Task: estimate the ML-DFT (r2SCAN) result for the (0001) surface plane of La9Al4Zn2Pd9 intermetallic [P-3m1, no. 164].
Answer: E_vac − EF 2.7 eV

Q: What does ML-DFT (r2SCAN) give for As5Cu4Ni2Sb3Sr2 [Pm, no. 6]?
A: The plasma energy ħω_p is 3.6 eV.

Q: What does ML-r²SCAN and r²SCAN+rVV10 give for strontium silver selenide (SrAg2Se2) [P-3m1, no. 164]?
A: The low-frequency dielectric constant is 13.

Q: What does ML-DFT (r2SCAN) give for Cu2AuAl intermetallic [Pmmn, no. 59]?
A: The modulus of elasticity in shear is 45 GPa.

Task: estimate the ML-DFT (r2SCAN) result for strontium indium sulfide (SrIn2S4) [Cmcm, no. 63].
Answer: predicted E_gap 1.1 eV

Q: What does ML-hybrid DFT (HSE06) give for yttrium scandium zinc silicide (Y9Sc6Zn14Si2) [Cmcm, no. 63]?
A: The predicted E_gap is 0.0 eV.

Task: estimate the ML-DFT (r2SCAN) result for a neutral Si vacancy in Co6GeSi [P-6m2] (Si-rich).
Answer: formation energy 2.0 eV

Q: What does ML-r²SCAN+rVV10 give for a-In0.77Hf0.14Ga0.09Ox (remark: a learned potential made the glass)?
A: The Young's modulus is 113 GPa.

Q: What does ML-DFT (r2SCAN) give for Ca4BiO6 [R3]?
A: The electronic part of the relative permittivity at the r²SCAN level is 4.2.

Q: What does ML-r²SCAN+rVV10 give for a-Ge0.38S0.32Se0.15P0.15 (remark: a learned potential made the glass)?
A: The Young's modulus is 30 GPa.

Task: estimate the ML-r²SCAN+rVV10 with HSE06 band edges result for the Sn (100)/Si2N2O (110) interface.
Answer: barrier height ΦBn 4.2 eV

Task: estimate the ML-DFT (r2SCAN) result for Rb6ZrPdF14 [P-1].
Answer: ε∞ 2.2

Task: estimate the ML-RPBE result for the (010) surface plane of titanium niobium carbide (TiNb3C) [Pnma, no. 62].
Answer: Cl adsorption energy (RPBE) -2.6 eV

Q: What does ML-r²SCAN+rVV10 with HSE06 band edges give for F-43m ScPtSb(110) on P-4m2 AlInP2(100) [zincblende (110)]?
A: The valence band lineup (ScPtSb measured from AlInP2) is 1.4 eV.

Task: estimate the ML-r²SCAN+rVV10 result for As8Cd2Sc4SiSn [R3m, no. 160] (remark: without LO-TO splitting).
Answer: top zone-centre optical mode 359 cm^-1

Q: What does ML-DFT (r2SCAN) give for Be3Ge2Pt2Re4Si [P-31c, no. 163]?
A: The formation energy from the elements is -0.2 eV atom⁻¹.